# ML estimates for materials that may not exist (not first-principles results)

Compound & Method & Remark & Result \\
\hline
amorphous Si37Ta33La30 oxynitride with 34% N & ML-DFT-HSE06 & a learned potential made the glass & estimated band gap including tail states 3.75 eV \\
amorphous Si60Mg40 oxynitride with 38% N & ML-DFT-HSE06 & a learned potential made the glass & estimated band gap including tail states 4.18 eV \\
melt-quenched amorphous Sb$_{9}$Te$_{12}$Se$_{79}$ (at.%) & ML-DFT-HSE06 & a learned potential made the glass & estimated band gap excluding tail states 1.64 eV \\
amorphous Si51Sr24Al20La5 oxynitride with 34% N & ML-DFT-HSE06 & a learned potential made the glass & estimated band gap including tail states 4.18 eV \\
melt-quenched amorphous Sc$_{16}$As$_{10}$Te$_{22}$Se$_{52}$ (at.%) & ML-DFT-HSE06 & a learned potential made the glass & estimated band gap excluding tail states 1.82 eV \\
melt-quenched amorphous (SiO$_{2}$)$_{0.765}$(Y$_{2}$O$_{3}$)$_{0.21}$(Ta$_{2}$O$_{5}$)$_{0.025}$ & ML-DFT-HSE06 & a learned potential made the glass & estimated band gap including tail states 5.66 eV \\
melt-quenched amorphous (Sc$_{2}$O$_{3}$)$_{0.333}$(SiO$_{2}$)$_{0.333}$(MgO)$_{0.333}$ & ML-DFT-HSE06 & a learned potential made the glass & estimated band gap including tail states 5.35 eV \\
amorphous Sb20Ga3Te77 & ML-r2SCAN+D3 & a learned potential made the glass & estimated band gap excluding tail states 0.85 eV \\
melt-quenched amorphous (SiO$_{2}$)$_{0.538}$(Al$_{2}$O$_{3}$)$_{0.17}$(MgO)$_{0.292}$ & ML-DFT-HSE06 & a learned potential made the glass & estimated band gap including tail states 5.45 eV \\
melt-quenched amorphous As$_{29}$Sb$_{6}$Te$_{55}$Se$_{10}$ (at.%) & ML-DFT-HSE06 & a learned potential made the glass & estimated band gap excluding tail states 1.36 eV \\
amorphous Ge28As21Ga22S29 & ML-DFT-HSE06 & a learned potential made the glass & estimated band gap excluding tail states 1.92 eV \\
amorphous Si50Ta25Al25 oxide & ML-DFT-r2SCAN & a learned potential made the glass & estimated band gap including tail states 3.77 eV \\
amorphous La40Al28Ta27Si5 oxide & ML-DFT-HSE06 & a learned potential made the glass & estimated band gap including tail states 5.27 eV \\
melt-quenched amorphous Si$_{0.6}$Mg$_{0.4}$O$_{1.438}$N$_{0.108}$ & ML-DFT-r2SCAN & a learned potential made the glass & estimated band gap including tail states 3.80 eV \\
melt-quenched amorphous (SiO$_{2}$)$_{0.802}$(Al$_{2}$O$_{3}$)$_{0.156}$(Y$_{2}$O$_{3}$)$_{0.042}$ & ML-DFT-HSE06 & a learned potential made the glass & estimated band gap including tail states 5.90 eV \\
melt-quenched amorphous Sr$_{0.73}$Si$_{0.27}$O$_{0.972}$N$_{0.199}$ & ML-DFT-r2SCAN & a learned potential made the glass & estimated band gap including tail states 2.37 eV \\
amorphous S21Si12Ga48Se19 & ML-r2SCAN+D3 & a learned potential made the glass & estimated band gap excluding tail states 1.82 eV \\
amorphous Al57Mg33La6Si4 oxide & ML-DFT-r2SCAN & a learned potential made the glass & estimated band gap including tail states 3.90 eV \\
melt-quenched amorphous (SiO$_{2}$)$_{0.592}$(Al$_{2}$O$_{3}$)$_{0.232}$(Y$_{2}$O$_{3}$)$_{0.176}$ & ML-DFT-HSE06 & a learned potential made the glass & estimated band gap including tail states 5.68 eV \\
melt-quenched amorphous (SiO$_{2}$)$_{0.837}$(Al$_{2}$O$_{3}$)$_{0.093}$(La$_{2}$O$_{3}$)$_{0.07}$ & ML-DFT-HSE06 & a learned potential made the glass & estimated band gap including tail states 5.75 eV \\
melt-quenched amorphous Ga$_{8}$Ge$_{16}$Se$_{76}$ (at.%) & ML-DFT-HSE06 & a learned potential made the glass & estimated band gap excluding tail states 2.18 eV \\
melt-quenched amorphous Ga$_{0.52}$Si$_{0.45}$Y$_{0.03}$O$_{1.191}$N$_{0.356}$ & ML-DFT-r2SCAN & a learned potential made the glass & estimated band gap including tail states 2.95 eV \\
amorphous Ge16Si6Sb3S66Se9 & ML-r2SCAN+D3 & a learned potential made the glass & estimated band gap excluding tail states 2.27 eV \\
amorphous Sb66Al21La13 oxynitride with 27% N & ML-DFT-r2SCAN & a learned potential made the glass & estimated band gap including tail states 2.24 eV \\